Estimates for ideal, clean interfaces

| compound | theory | remark | W_sep [J/m^2] |
|---|---|---|---|
| tetragonal PdHg(101)/rhombohedral RbTmO₂(10-14) interface | ML-predicted r2SCAN+rVV10 | this method failed a lab check: work of separation | 0.66 |
| cubic PbSe(100)/SnSe(010) [Cmcm] interface | ML-predicted r2SCAN+rVV10 | - | 0.48 |
| Fm-3m La(100) on P63mc ZnS(10-10) | ML-predicted r2SCAN+rVV10 | this method failed a lab check: work of separation | 2.02 |
| tetragonal CuAlS₂(101)/rhombohedral BaTiF₆(11-20) interface | ML-predicted r2SCAN+rVV10 | - | 0.46 |
| AlB2-type YSi₂(11-20)/CsCl-type HoHg(110) interface | ML-predicted r2SCAN+rVV10 | - | 1.88 |
| I4/mcm TiSb2(101) on Pm-3m Pd3Sn(110) | ML-predicted r2SCAN+rVV10 | - | 2.68 |
| cubic LaCd(100)/β-BaCu₄S₃(010) interface | ML-predicted r2SCAN+rVV10 | this method failed a lab check: work of separation | 1.5 |
| Fm-3m LaMg3(110) on R-3m B(01-12) | ML-predicted r2SCAN+rVV10 | this method failed a lab check: work of separation | 3.19 |
| tetragonal Hf₂Si(001)/tetragonal PdS(100) interface | ML-predicted r2SCAN+rVV10 | this method failed a lab check: work of separation | 4.47 |
| orthorhombic OsP₂(101)/cubic Li₂S(110) interface | ML-predicted r2SCAN+rVV10 | - | 0.87 |
| bcc Nb(110)/tetragonal CoPt(001) interface | ML-predicted r2SCAN+rVV10 | - | 5.41 |
| tetragonal La₂Pd₂O₅(100)/trigonal MgAl₂C₂(0001) interface | ML-predicted r2SCAN+rVV10 | - | 1.31 |